Machine-learning estimates, not calculations

Crystal & Method & Remark & Ideal work of separation [J/m²] \\
\hline
Sc(0001) deposited on brookite-type TiO$_2$(110) & ML-predicted r²SCAN+rVV10 & this method failed a lab check: a work of adhesion's change between two substrates & 3.55 \\
R-3m RbTmO2(0001) on F-43m CdS(110) & ML-predicted r²SCAN+rVV10 & - & 0.31 \\
WTe$_2$(001) on a LaSeF(0001) substrate & ML-predicted r²SCAN+rVV10 & this method failed a lab check: work of separation & 0.3 \\
Mg(10$\bar{1}$1) on a RbTbSe$_2$(10$\bar{1}$4) substrate & ML-predicted r²SCAN+rVV10 & this method failed a lab check: work of separation & 0.55 \\
Mo$_5$Si$_3$(110) on a PtSn(10$\bar{1}$0) substrate & ML-predicted r²SCAN+rVV10 & - & 2.51 \\
NaCl(100) on a NaI(100) substrate & ML-predicted r²SCAN+rVV10 & - & 0.18 \\
CoSi$_2$(111) on a CeO$_2$(110) substrate & ML-predicted r²SCAN+rVV10 & this method failed a lab check: work of separation & 1.35 \\
YMg(110) on an InGaN$_2$(100) [wurtzite (11-20)] substrate & ML-predicted r²SCAN+rVV10 & this method failed a lab check: work of separation & 2.63 \\
NbAu$_2$(11$\bar{2}$0) on a Ni(111) substrate & ML-predicted r²SCAN+rVV10 & - & 4.11 \\
HoTl(111) on a RuGa$_2$(001) substrate & ML-predicted r²SCAN+rVV10 & this method failed a lab check: work of separation & 2.46 \\
P63/mmc Ti2AlN(0001) on P4/nmm CaHBr(001) & ML-predicted r²SCAN+rVV10 & this method failed a lab check: work of separation & 0.44 \\
SrMg$_2$Sb$_2$(10$\bar{1}$1) on a Ta$_3$N$_5$(001) substrate & ML-predicted r²SCAN+rVV10 & - & 1.23 \\
TiC(100) on a Nb(100) substrate & ML-predicted r²SCAN+rVV10 & - & 3.77 \\
P-3m1 CaZn2P2(0001) on P-3m1 Nd2O2Se(0001) & ML-predicted r²SCAN+rVV10 & - & 1.55 \\
Ti$_2$AlC(0001) on an ErMg(100) substrate & ML-predicted r²SCAN+rVV10 & - & 2.91 \\
Nb$_5$Ge$_3$(110) on a MgSiN$_2$(010) substrate & ML-predicted r²SCAN+rVV10 & this method failed a lab check: work of separation & 2.51 \\
YGa$_2$(0001) on a WC(10$\bar{1}$0) substrate & ML-predicted r²SCAN+rVV10 & - & 3.93 \\
AgLaOS(001) on a SnF$_4$(001) substrate & ML-predicted r²SCAN+rVV10 & - & 0.47 \\
HfB$_2$(0001) on a Si(110) substrate & ML-predicted r²SCAN+rVV10 & this method failed a lab check: work of separation & 4.31 \\
Pd(111) on a GdNbO$_4$(010) substrate & ML-predicted r²SCAN+rVV10 & this method failed a lab check: work of separation & 0.86 \\
TiSi$_2$(010) [Fddd] on a HoTe(100) substrate & ML-predicted r²SCAN+rVV10 & - & 1.5 \\
Ag(110) on a CrB(010) substrate & ML-predicted r²SCAN+rVV10 & - & 2.82 \\
Os(0001) on an In$_2$Si$_2$O$_7$(110) substrate & ML-predicted r²SCAN+rVV10 & this method failed a lab check: work of separation & 1.79 \\
CoGe(110) on a Pt$_2$Ge(10$\bar{1}$0) substrate & ML-predicted r²SCAN+rVV10 & - & 3.21 \\